Approximate values from a learned model for possibly hypothetical materials:

K2ZnSnO3 (P2_13, #198)
functional: ML-DFT (r2SCAN)
formation energy: -1.57 eV/atom

Na17Al5O16 (Cm), Al migration by the vacancy mechanism, charge: 1, path: the easiest
functional: ML-r²SCAN on a learned potential's paths
migration barrier: 2.01 eV